1. Fm-3m VH2(110) on C2/c CaAl4O7(11-1): ML-r²SCAN+rVV10 with HSE06 band edges (remark: this method failed a lab check) electron barrier 1.96 eV
2. PrHTe (#4): ML-r²SCAN+rVV10 formation energy -1.36 eV per atom
3. ScMn<sub>3</sub>Zn<sub>12</sub>Ga<sub>4</sub>Rh<sub>4</sub> (#5): ML-r²SCAN formation energy -0.34 eV per atom
4. ScAs<sub>5</sub>O<sub>14</sub> (#15), V<sub>O</sub> defect, growth conditions giving the lowest defect formation energy: ML-r²SCAN with HSE06 band edges (remark: further charges may be stable) formation energy with Fermi level in mid gap 1.14 eV
5. film of Ba(110) on YF<sub>3</sub>(111): ML-r²SCAN+rVV10 with HSE06 band edges electron barrier 2.20 eV
6. a-Al<sub>2</sub>O<sub>3</sub>-P<sub>2</sub>O<sub>5</sub>-Ga<sub>2</sub>O<sub>3</sub> (40 mol% P<sub>2</sub>O<sub>5</sub> and 16 mol% Ga<sub>2</sub>O<sub>3</sub>, balance Al<sub>2</sub>O<sub>3</sub>): ML-r²SCAN+rVV10 (remark: a learned potential made the glass) formation energy -2.71 eV/atom
7. SiPdO<sub>4</sub> (#136): ML-HSE06 (remark: without LO-TO splitting) highest zone-center phonon 875 cm⁻¹
8. Pt<sub>3</sub>In<sub>5</sub> (#65): ML-r²SCAN bulk modulus 119 GPa
9. La<sub>32</sub>Co<sub>7</sub>N<sub>10</sub> (#37): ML-r²SCAN+rVV10 formation energy -0.62 eV per atom
10. film of Ag(001) on layered boron nitride-structured BN(0001): ML-r²SCAN+rVV10 with HSE06 band edges electron barrier 2.68 eV
11. a-P<sub>6</sub>Se<sub>49</sub>Te<sub>45</sub>: ML-r²SCAN+rVV10 (remark: a learned potential made the glass) formation energy 0.09 eV/atom
12. ordered Mg<sub>0.5</sub>Zn<sub>0.5</sub>Te<sub>0.5</sub>S<sub>0.5</sub> (#1): ML-r²SCAN static dielectric constant 8.4
13. amorphous Ti52Mg31B17 oxide: ML-r²SCAN+rVV10 (remark: a learned potential made the glass) Young's modulus 112 GPa
14. Y<sub>2</sub>Si (#140): ML-r²SCAN bulk modulus 65 GPa
15. TaGa2Ge2 (Pnma): ML-r²SCAN bulk modulus 102 GPa
16. (112) Pu<sub>4</sub>Cu<sub>2</sub>O surface (#139): ML-r²SCAN adsorption energy of F by r2SCAN -2.70 eV
17. (102) LiBa<sub>2</sub>Mg<sub>2</sub>AlN<sub>4</sub> surface (#11): ML-r²SCAN ionization energy 2.21 eV
18. a-HfO<sub>2</sub>-Al<sub>2</sub>O<sub>3</sub>-ZrO<sub>2</sub>-SiO<sub>2</sub> (18.3 mol% Al<sub>2</sub>O<sub>3</sub>, 14.2 mol% ZrO<sub>2</sub> and 5.9 mol% SiO<sub>2</sub>, balance HfO<sub>2</sub>): ML-r²SCAN+rVV10 (remark: a learned potential made the glass) formation energy -3.54 eV/atom
19. ScIn<sub>3</sub> in contact with AlP(001): ML-r²SCAN interface energy 0.51 J/m²
20. Nb<sub>2</sub>CS<sub>2</sub> contact to 1L PtTe<sub>2</sub>: ML-r²SCAN+rVV10 unrelaxed work of separation 0.36 J/m²
21. HfSi<sub>4</sub> (#87): ML-r²SCAN bulk modulus 117 GPa
22. langasite-type BTGS: ML-r²SCAN electronic permittivity 3.32
23. NaLiIn10S16 (F-43m), Si on Na's site, in the growth that favours it most: ML-r²SCAN+rVV10 with HSE06 band edges (remark: further charges may be stable) formation energy with Fermi level in mid gap -1.08 eV
24. amorphous Sb20Ga8S53Se19: an ML model of a learned potential density 3.87 g/cm³
25. a-B<sub>0.59</sub>Si<sub>0.36</sub>Al<sub>0.05</sub>O<sub>x</sub>N<sub>y</sub> (N/(N+O) = 0.5): ML-r²SCAN+rVV10 (remark: a learned potential made the glass) density 2.26 g/cm³
26. Ba<sub>4</sub>Y<sub>3</sub>AlB<sub>8</sub>O<sub>24</sub> (#15): ML-r²SCAN+rVV10 formation energy -3.01 eV per atom
27. Sr2YMnO5 (P-42m), (001) surface: ML-r²SCAN ionization energy 3.26 eV
28. NbN(100) contact to 1L MoSe<sub>2</sub>: ML-r²SCAN+rVV10 unrelaxed work of separation 1.05 J/m²
29. (11-20) ScCu<sub>3</sub>Al<sub>2</sub> surface (#164): ML-r²SCAN work function 4.23 eV
30. HgZn<sub>37</sub>MnPdTe<sub>40</sub> (#6): ML-r²SCAN+rVV10 formation energy -0.48 eV per atom
31. amorphous Hf0.7Sc0.3O1.85 on 4H-SiC: ML-r²SCAN with hybrid band edges (remark: a learned potential made the glass; this method failed a lab check) electron barrier 0.80 eV
32. BiMnSiO6 (P312): ML-r²SCAN+U (remark: without LO-TO splitting) highest zone-center phonon 732 cm⁻¹